# Output of a DFT surrogate for materials that may not exist (not simulated directly)

Formula & Space group & System & Functional & Remark & Formation energy (charge +1, Fermi level at VBM) [eV] \\
\hline
BeCu₂Se₄Si & I4̄2m & Cl_Se defect, in the growth that favours it most & ML-r2SCAN with HSE06 band edges & further charges may be stable & 1.0 \\
Rb₃S₂Se & Pbam & V_Se defect, in the growth that favours it most & ML-r2SCAN+rVV10 with HSE06 band edges & further charges may be stable & 0.2 \\
AcAg₂BiSe₄ & Iba2 & Agᵢ defect, in the growth that favours it most & ML-r2SCAN with HSE06 band edges & further charges may be stable & 0.2 \\
trirutile O₆Sb₂Zn & - & Ta_Zn defect, in the growth that favours it most & ML-r2SCAN with HSE06 band edges & further charges may be stable & -1.1 \\
CaMgO₇P₂ & P1̄ & N_O defect, in the growth that favours it most & ML-r2SCAN with HSE06 band edges & further charges may be stable & 1.5 \\
HgCd2S3 & Cc & Dy on Cd's site, in the growth that favours it most & ML-r2SCAN+rVV10 with HSE06 band edges & further charges may be stable & -0.1 \\
Mo₂N₇Sr₅ & P1̄ & Si_N defect, in the growth that favours it most & ML-r2SCAN with HSE06 band edges & further charges may be stable & 2.5 \\
AgGaSeTe & Cc & V_Te defect, in the growth that favours it most & ML-r2SCAN+rVV10 with HSE06 band edges & further charges may be stable & 2.2 \\
MgSeTeZn & R3m & N_Te defect, in the growth that favours it most & ML-r2SCAN+rVV10 with HSE06 band edges & further charges may be stable & 3.2 \\
SrGa2S4 & Fddd & F on S's site, in the growth that favours it most & ML-r2SCAN with HSE06 band edges & further charges may be stable & -0.5 \\
CuGa₂PSe₂ & I4̄m2 & Hᵢ defect, in the growth that favours it most & ML-r2SCAN with HSE06 band edges & further charges may be stable & 1.3 \\
BaO₂Se₂SrZn₂ & P3m1 & In_Zn defect, in the growth that favours it most & ML-r2SCAN with HSE06 band edges & further charges may be stable & -0.9 \\
ordered Mg₀.₇₅Zn₀.₂₅Te & P4̄3m & Hᵢ defect, in the growth that favours it most & ML-r2SCAN+rVV10 with HSE06 band edges & further charges may be stable & 0.7 \\
Ba₃O₉W₂ & R3̄c & La_Ba defect, in the growth that favours it most & ML-r2SCAN with HSE06 band edges & further charges may be stable & -2.7 \\
Ag2ZnSiTeS3 & Cm & F on S's site, in the growth that favours it most & ML-r2SCAN with HSE06 band edges & further charges may be stable & 0.4 \\
BeCd₃Se₄ & P4̄3m & Li_Cd defect, in the growth that favours it most & ML-r2SCAN+rVV10 with HSE06 band edges & further charges may be stable & 1.1 \\
O₄SiSr₂ & I4/mmm & Siᵢ defect, in the growth that favours it most & ML-r2SCAN with HSE06 band edges & further charges may be stable & 4.1 \\
ordered Cd₀.₅Zn₀.₅Te & I4̄2d & N_Te defect, in the growth that favours it most & ML-r2SCAN+rVV10 with HSE06 band edges & further charges may be stable & 3.7 \\
O₃Sc₂ & P1̄ & N_O defect, in the growth that favours it most & ML-r2SCAN with HSE06 band edges & further charges may be stable & 0.7 \\
ordered GaAs₀.₈₇₅P₀.₁₂₅ & F4̄3m & V_P defect, in the growth that favours it most & ML-r2SCAN with HSE06 band edges & further charges may be stable & 2.1 \\
LuO₄Ta & C2/c & Sc_Ta defect, in the growth that favours it most & ML-r2SCAN with HSE06 band edges & further charges may be stable & 2.3 \\
Zn2SnSe4 & I-4 & F on Se's site, in the growth that favours it most & ML-r2SCAN+rVV10 with HSE06 band edges & further charges may be stable & 0.5 \\
ordered MgSe₀.₇₅S₀.₂₅ & R3m & Al_Mg defect, in the growth that favours it most & ML-r2SCAN with HSE06 band edges & further charges may be stable & -2.3 \\
As₃Hg₃NaP₄Sr & P1̄ & C_P defect, in the growth that favours it most & ML-r2SCAN with HSE06 band edges & further charges may be stable & 2.9 \\